This document contains no calculations or measurements, only machine-learned estimates of what each named method would give. Some random noise has been added.

The estimated HSE06 data give the binding energy (drop in energy from two distant neutral defects to one neutral pair) for W substituting for Sc and Hf at a site normally held by Sc side by side in bixbyite Sc2O3 as 0.3 eV.
For a system consisting of Os(0001) on PtCoO2(01-12) (delafossite structure) with Cl at a coverage of 0.33 ML trapped beneath the film (remark: this method has passed no lab check, and failed one on pairs that react), the estimated r2SCAN+rVV10 work of separation (relaxed, with the impurity staying on whichever surface gives the lower energy) is 0.7 J/m².
The predicted dopant segregation energy for a single C atom replacing Si at the junction of TaRu and Si(111) (remark: an idealized interface), using estimated r2SCAN, is -0.4 eV.
For the interfacial work of separation (both surfaces relaxed, impurity retained by the one that binds it more strongly) for an overlayer of Sn(100) on CuAl2-type Mo2B(101) with 5.8e14 atoms/cm² of Mn at the buried interface (remark: not checked against measurements), the estimated r2SCAN value is 2.4 J/m2.
Based on estimated r2SCAN, the solute segregation energy (energy with the dopant at its preferred interface site less that with it in the semiconductor) for an interstitial vanadium atom at the plane of contact between amorphous Al2Hf2O7 and Si(001) (remark: an idealized interface; a learned potential made the glass) is estimated at -0.8 eV.
For a pair of adjacent defects in SiGe (F-43m) comprising Pt at an interstitial site and the Ag-on-Ge substitution, estimated HSE06 gives the binding energy (neutral pair relative to its separate neutral parts, positive if bound) as 1.58 eV.
The short answer is that the estimated HSE06 neutral-pair binding energy (positive when the pair is more stable than its separate neutral parts) for Hf at a site normally held by Ge and substitutional Sb on the O site in adjacent positions in the quartz-type GeO2 lattice is -0.30 eV.
The estimated HSE06 number for the binding energy (separated minus paired, all defects neutral) of Ge containing Ru substituting for Ge and substitutional Cl on the Ge site as nearest neighbours is 1.65 eV.
The estimated HSE06 result for the binding energy (drop in energy from two distant neutral defects to one neutral pair) of the nearest-neighbour configuration of As on the Hf sublattice and one B atom in an interstitial position in HfZrO4 is 3.3 eV.
The predicted pair binding energy for the Ta_i defect directly beside an interstitial Ta atom in InP (F-43m) (remark: all defects neutral), using estimated HSE06, is about 1.4 eV.
When the Sc_i defect directly beside W at an interstitial site in 3C-SiC is treated with estimated HSE06, the complex binding energy (sum of the two neutral formation energies minus that of the neutral pair) is 3.4 eV.
The table lists the estimated HSE06 defect-pair binding energy for the first-neighbour pair formed by Bi substituting for Mo and one B atom in place of a host Mo atom in monolayer MoSe2 (remark: all defects neutral) as 1.6 eV.
Result for a pair of adjacent defects in rutile SnO2 comprising F substituting for O and substitutional Sb on the O site, estimated HSE06 level, association energy (energy released on pairing, with all species neutral): 0.93 eV.
Going by estimated HSE06, the binding energy (separated minus paired, all defects neutral) for an extra Nb atom between lattice sites paired with the Zr_i defect at nearest-neighbour distance in germanium should be about 1.58 eV.
Result for the H interstitial and the Cu-on-Mo substitution side by side in bulk 2H-MoS2, estimated HSE06 level, binding energy (energy released when two neutral defects form a neutral pair): about 1.8 eV.
Note that the estimated HSE06 pair stabilization energy (energy saved by combining two neutral defects into a neutral complex) for a defect pair in germanium with one O atom in an interstitial position next to the Mn_Ge substitutional defect is 1.17 eV.
The work of separation after relaxation that estimated r2SCAN assigns to the Mo(110)/SrO-ended SrTiO3(001) (cubic perovskite structure) stack with O at a coverage of 1/3 ML between the layers (remark: not checked against measurements) is 0.8 J/m².
The short answer is that the estimated r2SCAN+rVV10 relaxed separation energy per unit area for Nb(110) on rutile-type SnO2(100) with S at a dose of 2.2e14 cm^-2 between them (remark: this method failed a lab check: a work of adhesion's change between two substrates) is 3.2 J/m².
